Estimated by a model fitted to DFT

Task: estimate the ML-predicted r2SCAN+rVV10 result for a BiTi8O7(010)/Ag2SeO4(001) stack (remark: this method failed a lab check: work of separation).
Answer: work of separation 2.2 J/m²

Task: estimate the ML-predicted r2SCAN+rVV10 result for an Au(111)/PdAs2(100) stack.
Answer: work of separation 1.74 J/m²

Q: What does ML-predicted r2SCAN+rVV10 give for a Zr(10-11)/SrZrN2(10-14) stack (remark: this method failed a lab check: work of separation)?
A: The work of separation is 2 J/m².

Task: estimate the ML-predicted r2SCAN+rVV10 result for a ScPd3(100)/HfSe3(001) stack (remark: this method failed a lab check: work of separation).
Answer: work of separation 1.88 J/m²

Task: estimate the ML-predicted r2SCAN+rVV10 result for a Pt(100)/RbYS2(10-14) stack (remark: this method failed a lab check: work of separation).
Answer: work of separation 1.46 J/m²

Task: estimate the ML-predicted r2SCAN+rVV10 result for a BaAg5(10-10)/Au(111) stack.
Answer: work of separation 2.05 J/m²

Task: estimate the ML-predicted r2SCAN+rVV10 result for a Pt(100)/TaNi3(010) stack.
Answer: work of separation 5.28 J/m²

Q: What does ML-predicted r2SCAN+rVV10 give for Tl(0001) in contact with MoO2(010) (remark: this method has passed no lab check, and failed one on pairs that react)?
A: The work of separation is 0.66 J/m².

Task: estimate the ML-predicted r2SCAN+rVV10 result for a FePt(101)/BaPd(010) stack.
Answer: work of separation 1.64 J/m²

Q: What does ML-predicted r2SCAN+rVV10 give for a ZrAl3(001)/Co2FeAl(100) stack?
A: The work of separation is 5.61 J/m².

Q: What does ML-predicted r2SCAN+rVV10 give for a LiGa(100)/Ti6O(0001) stack?
A: The work of separation is 2.59 J/m².

Task: estimate the ML-predicted r2SCAN+rVV10 result for I41md NbAs(001) on Pnma HfSi(210).
Answer: work of separation 3.62 J/m²